(012)-oriented CuTcO₄Br surface (P-1), from the bulk band edges; ML-DFT (r2SCAN); IP 7.2 eV
amorphous Si52N33La15 oxide; ML-r2SCAN+rVV10 (remark: a learned potential made the glass); formation energy per atom (E_form) -2.6 eV atom⁻¹
Rh (rhodium) (Fm-3m), dilute limit of Ga doping; ML-DFT (r2SCAN); solution energy relative to the elemental solute -1.2 eV
M'-dysprosium tantalate, O diffusion via vacancies, ion charge: -2, path: the easiest; ML-HSE06 on a learned potential's paths; activation energy for migration 1.0 eV